Machine-learning estimates, not calculations

CaSe(100) (Fm$\bar{3}$m)/PtAs$_{2}$(110) (Pa$\bar{3}$) stack by ML-estimated r2SCAN+rVV10 => separation work 0.55 J/m2
I-4 Ni3P(110) on Pm-3m NbO(100) by ML-estimated r2SCAN+rVV10 => separation work 3.72 J/m2
La(100) (Fm$\bar{3}$m)/FeAl$_{6}$(001) (Cmcm) stack by ML-estimated r2SCAN+rVV10 => separation work 2.52 J/m2
Pmmn RuB2(110) on P63/m Si3N4(10-10) by ML-estimated r2SCAN+rVV10 (remark: this method failed a lab check: work of separation) => separation work 2.71 J/m2
Ti$_{5}$Si$_{3}$(10$\bar{1}$0) (P6$_{3}$/mcm)/ZnSe$_{2}$(110) (Pa$\bar{3}$) stack by ML-estimated r2SCAN+rVV10 (remark: this method failed a lab check: work of separation) => separation work 3.23 J/m2
BeO(0001)A (P6$_{3}$mc)/CdAs$_{2}$(100) (I4$_{1}$22) stack by ML-estimated r2SCAN+rVV10 => separation work 0.73 J/m2
Pnma CaZrO3(010) on I4/mmm Sr3Ti2O7(001) by ML-estimated r2SCAN+rVV10 => separation work 2.53 J/m2
AcH$_{2}$(110) (Fm$\bar{3}$m)/Mo$_{3}$Ge(110) (Pm$\bar{3}$n) stack by ML-estimated r2SCAN+rVV10 => separation work 2.57 J/m2
Cs(110) (Im$\bar{3}$m)/ZrB$_{12}$(100) (Fm$\bar{3}$m) stack by ML-estimated r2SCAN+rVV10 => separation work 1.26 J/m2
MgAu(111) (Pm$\bar{3}$m)/TiH$_{2}$(101) (I4/mmm) stack by ML-estimated r2SCAN+rVV10 => separation work 1.48 J/m2
Ti$_{3}$InN(110) (Pm$\bar{3}$m)/CuInS$_{2}$(101) (I$\bar{4}$2d) stack by ML-estimated r2SCAN+rVV10 (remark: this method failed a lab check: work of separation) => separation work 3.06 J/m2
Fm-3m Th(100) on Pnma TlAgTe(001) by ML-estimated r2SCAN+rVV10 (remark: this method failed a lab check: work of separation) => separation work 1.71 J/m2
Fd-3m LaNi2(111) on C2/c ZnSiO3(100) by ML-estimated r2SCAN+rVV10 (remark: this method failed a lab check: work of separation) => separation work 3.44 J/m2
P63/mmc Mg(0001) on P-3m1 La2O2S(0001) by ML-estimated r2SCAN+rVV10 (remark: this method failed a lab check: work of separation) => separation work 0.69 J/m2
Pd$_{7}$Se$_{4}$(100) (P2$_{1}$2$_{1}$2)/Ni$_{5}$Ge$_{3}$(110) (C2) stack by ML-estimated r2SCAN+rVV10 => separation work 2.78 J/m2
Pt$_{5}$Se$_{4}$(001) (P2$_{1}$/c)/Mg(0001) (P6$_{3}$/mmc) stack by ML-estimated r2SCAN+rVV10 => separation work 1.91 J/m2
Sc(0001)/CaCO$_{3}$(10$\bar{1}$4) interface by ML-estimated r2SCAN+rVV10 (remark: this method failed a lab check: a work of adhesion's change between two substrates) => ideal work of separation (W$_{sep}$) 1.1 J/m2
ThTe(100) (Pm$\bar{3}$m)/Bi$_{2}$Se$_{3}$O$_{10}$(100) (C2/c) stack by ML-estimated r2SCAN+rVV10 (remark: this method failed a lab check: work of separation) => separation work 7.27 J/m2
LiGa(100) (Fd$\bar{3}$m)/BaSe(100) (Fm$\bar{3}$m) stack by ML-estimated r2SCAN+rVV10 (remark: this method failed a lab check: work of separation) => separation work 0.5 J/m2
Ta(110) (Im$\bar{3}$m)/LuRh$_{2}$(111) (Fd$\bar{3}$m) stack by ML-estimated r2SCAN+rVV10 => separation work 5.24 J/m2
Pd(111)/LiF(110) interface by ML-estimated r2SCAN+rVV10 (remark: this method failed a lab check: a work of adhesion's change between two substrates) => ideal work of separation (W$_{sep}$) 0.66 J/m2
C2/m TaSb2(001) on I4/mcm Mo5Si3(100) by ML-estimated r2SCAN+rVV10 => separation work 3.72 J/m2
ScN(100) (Fm$\bar{3}$m)/Ag$_{2}$BaGeS$_{4}$(001) (I$\bar{4}$2m) stack by ML-estimated r2SCAN+rVV10 => separation work 0.7 J/m2
Nb$_{3}$Ge(110) (Pm$\bar{3}$n)/ZrO$_{2}$(110) (Pca2$_{1}$) stack by ML-estimated r2SCAN+rVV10 (remark: this method failed a lab check: work of separation) => separation work 2.5 J/m2
Im-3m Mo(110) on F-43m BAs(110) by ML-estimated r2SCAN+rVV10 (remark: this method failed a lab check: work of separation) => separation work 3.15 J/m2
In(110) (I4/mmm)/SmRh(110) (Pm$\bar{3}$m) stack by ML-estimated r2SCAN+rVV10 => separation work 1.95 J/m2
Fm-3m Ir2P(111) on P-3m1 Ta2C(10-10) by ML-estimated r2SCAN+rVV10 => separation work 5.51 J/m2
TiB$_{2}$(0001) (P6/mmm)/PrAlO$_{3}$(10$\bar{1}$4) (R$\bar{3}$c) stack by ML-estimated r2SCAN+rVV10 (remark: this method failed a lab check: work of separation) => separation work 2.49 J/m2
Ta$_{2}$Se(001) (P4/nmm)/Ca$_{3}$SnO(110) (Pm$\bar{3}$m) stack by ML-estimated r2SCAN+rVV10 (remark: this method failed a lab check: work of separation) => separation work 0.75 J/m2
La$_{2}$BiO$_{2}$(101) (I4/mmm)/ScSi(001) (Cmcm) stack by ML-estimated r2SCAN+rVV10 => separation work 1.42 J/m2
Mg$_{2}$PN$_{3}$(100) (Cmc2$_{1}$)/LiH(100) (Fm$\bar{3}$m) stack by ML-estimated r2SCAN+rVV10 => separation work 0.6 J/m2
Rh(001)/Re-terminated ReB$_{2}$(0001) interface by ML-estimated r2SCAN+rVV10 (remark: this method has passed no lab check, and failed one on pairs that react) => ideal work of separation (W$_{sep}$) 6.05 J/m2